| Crystal | Symmetry | Case | Functional | Ionization energy [eV] |
|---|---|---|---|---|
| Cs3AcTa2O8 | P-3m1 | (0001) surface, from the bulk band edges | ML-r²SCAN | 5.4 |
| (001) Zn2Fe(PO4)2·4H2O surface | No. 14 | from the bulk band edges | ML-HSE | 6.5 |
| (110) SrLa2Ga2O7 surface | No. 111 | from the bulk band edges | ML-r²SCAN | 5.6 |
| ScAl(BO3)2 | R-3 | (10-14) surface, from the bulk band edges | ML-HSE | 8.8 |
| (310) Ba2BiAlTe5 surface | No. 36 | from the bulk band edges | ML-r2SCAN+rVV10 | 5.1 |
| (0001) Mg3H4O surface | No. 166 | from the bulk band edges | ML-r²SCAN | 6.5 |
| (001) BaAg2SiO4 surface | No. 23 | from the bulk band edges | ML-r²SCAN | 4.2 |
| ferrous chromate (FeCrO4) | No. 63 | (110) surface plane, from the bulk band edges | ML-HSE | 8.2 |
| (0001) Ac3Mg15P2N11 surface | No. 148 | from the bulk band edges | ML-r²SCAN | 3.0 |
| (310) ZnInTiF6 surface | No. 15 | from the bulk band edges | ML-r2SCAN+U | 5.2 |
| (011) SrSn2S3 surface | No. 44 | from the bulk band edges | ML-r2SCAN+rVV10 | 4.3 |
| (20-1) Rb3PaAl2Ge2O11 surface | No. 12 | from the bulk band edges | ML-r²SCAN | 5.8 |
| (111) Tl2Cu2SnS4 surface | No. 42 | from the bulk band edges | ML-r²SCAN | 4.6 |
| BiSbSe3 | Pnma | (101) surface, from the bulk band edges | ML-r2SCAN+rVV10 | 5.6 |
| BaFe2GeSe4 | P3221 | (01-12) surface, from the bulk band edges | ML-HSE | 5.3 |
| (201) Mg2Ga2O5 surface | No. 55 | from the bulk band edges | ML-r²SCAN | 6.4 |